Estimates for ideal, clean interfaces

When Mg(0001) on Ca-ended CaTiO3(010) (orthorhombic perovskite structure) is calculated with ML-r2SCAN+rVV10 (remark: this method failed a lab check: a work of adhesion's change between two substrates), the work of separation W_sep is 0.7 J/m².

We ran ML-r2SCAN+rVV10 on a cubic Ca (111)/cubic AlAs (100) stack (remark: this method failed a lab check: work of separation) and found that its work of separation W_sep is 1.9 J/m².

We ran ML-r2SCAN+rVV10 on a CrB-type NiB (010)/fcc Rh (100) stack and found that its work of separation W_sep is 4 J/m².

When a L12 VRh3 (100)/hexagonal Ta3AlC2 (0001) stack is calculated with ML-r2SCAN+rVV10, the work of separation W_sep is 6 J/m².